# Output of a DFT surrogate for possibly hypothetical materials

Formula; Theory; Remark; Electron injection barrier [eV]
In2AsP (001) with an Er2Pt overlayer; ML-r2SCAN with HSE06 band edges; "this method failed a lab check; 4f levels left out"; -0.32
ZnO (000-1) with a CoAl overlayer; ML-r2SCAN with HSE06 band edges; this method failed a lab check; -0.08